Calculated results with some random noise added

Calculations on a H–Mg defect pair (H<sub>i</sub>–Mg<sub>Hf</sub>) in ordered Hf<sub>0.5</sub>Zr<sub>0.5</sub>O<sub>2</sub> (space group Pc) (ordered arrangement of the alloy atoms) with approximate HSE06 hybrid DFT (remark: the host may rearrange around Mg_Hf–H_i(+1)) yield a trap depth E<sub>c</sub> − E<sub>t</sub> (1+/1-) of 4.72 eV.

With approximate HSE06 hybrid DFT, we obtain for F on O's site next to a vacancy of Al in θ-Al2O3 (space group C2/m) a complex binding energy (> 0 is attractive) for F<sub>O</sub><sup>1+</sup> + Va<sub>Al</sub><sup>2-</sup> -> (F<sub>O</sub>–Va<sub>Al</sub>)<sup>1-</sup> of 1.92 eV.

Calculations on a Ta–S defect pair (Ta<sub>Hf</sub>–S<sub>O</sub>) in monoclinic HfO<sub>2</sub> (space group P2<sub>1</sub>/c) with approximate HSE06 hybrid DFT (remark: a level of S_O–Ta_Hf may be missing) yield a complex binding energy (> 0 is attractive) for S<sub>O</sub><sup>0</sup> + Ta<sub>Hf</sub><sup>1-</sup> -> (S<sub>O</sub>–Ta<sub>Hf</sub>)<sup>1-</sup> of 0.83 eV.

Calculations on Cd on Ga's site next to Li on Ga's site in wurtzite GaN (space group P63mc) with approximate HSE06 hybrid DFT (remark: the host may rearrange around Cd_Ga–Li_Ga(0)) yield a complex binding energy (> 0 is attractive) for Cd<sub>Ga</sub><sup>0</sup> + Li<sub>Ga</sub><sup>0</sup> -> (Cd<sub>Ga</sub>–Li<sub>Ga</sub>)<sup>0</sup> of 0.82 eV.

With approximate HSE06 hybrid DFT, we obtain for a F–C defect pair (F<sub>C</sub>–C<sub>Si</sub>) in 4H-SiC a complex binding energy (> 0 is attractive) for Fermi energy at the conduction band edge of 2.03 eV.

Calculations on C hopping between interstitial positions in zirconium oxide ZrO<sub>2</sub> (space group P2<sub>1</sub>/c) (monoclinic, q=-2) with approximate r2SCAN meta-GGA yield a (1 0 0) in-plane migration barrier of 2.41 eV.

With approximate HSE06 hybrid DFT, we obtain for a F–C defect pair (F<sub>O</sub>–C<sub>Si</sub>) in low quartz (SiO<sub>2</sub>) a trap depth E<sub>c</sub> − E<sub>t</sub> (1+/0) of 2.57 eV.